# Values estimated by a neural network (not simulated directly)

When Co8FeNd7O22 (Pm, #6) is calculated with ML-r²SCAN, the magnitude of the hydrostatic piezoelectric strain constant is 0.72 pC/N.
We ran ML-r2SCAN+rVV10 shifted to the HSE06 gap on C15H13IN2OS (P-1, #2) and found that its 589 nm absorption coefficient due to k-conserving transitions is 0.0 per μm.
We ran ML-HSE06 + SOC on the GaAs0.375Sb0.625–In0.25Al0.4375Ga0.3125Sb heterointerface, strained to GaAs (001) and found that its predicted energy gap of In0.25Al0.4375Ga0.3125Sb is 0.562 eV.
When a (112)-oriented SrCo14P2Pt3 surface (I4/mmm, #139) is calculated with ML-r²SCAN, the tensile surface stress τ averaged over in-plane directions is 1.53 N/m.
We ran ML-r²SCAN on ZnIr2Mg3Y3 (P-62m, #189) and found that its modulus of elasticity in tension is 86 GPa.
When MgNi2O3 (Immm) is calculated with ML-r2SCAN+U, the C33 is 349 GPa.
When InCd2Te4 (I4/mmm, #139) is calculated with ML-r2SCAN+rVV10, the imaginary part of the dielectric constant due to interband transitions at 1.25 eV is 3.15.
We ran ML-r²SCAN on Zr4Ir5Sc (P-4, #81) and found that its bulk/shear modulus ratio is 3.95.
We ran ML-r2SCAN + SOC on ZnY2Se3S (P1) and found that its k-linear conduction-band spin-splitting coefficient is 0.0633 eV Å.
We ran ML-r²SCAN on Au8Sn2Ni7Ga2Hf (C2/m, #12) and found that its inverse volume compressibility is 152 GPa.
We ran ML-r2SCAN+U on W2FeCsO8 (P-3, #147) and found that its separation between the lowest conduction band and the next one of the same spin is 0.04 eV.
We ran ML-r²SCAN on Ga5ScB6O18 (P-3, #147) and found that its modulus of elasticity in tension is 279 GPa.
When Au2AgAsTe4 (I-42m, #121) is calculated with ML-r2SCAN+rVV10, the product of resistivity and electron mean free path along the least favourable axis is 63 ×10⁻¹⁶ Ω m².
We ran ML-HSE06 on double perovskite Sr2CaTeO6 and found that its predicted spin-orbit-corrected direct band-gap energy is 5.56 eV.
When Y6C2AsSe3 (C2/m, #12) is calculated with ML-r²SCAN, the reflectance at 550 nm is 32.3 %.
When La2Si2O5Se2 (I4/mmm, #139) is calculated with ML-r²SCAN, the in-plane (ab) hole effective mass is 0.87 m_0.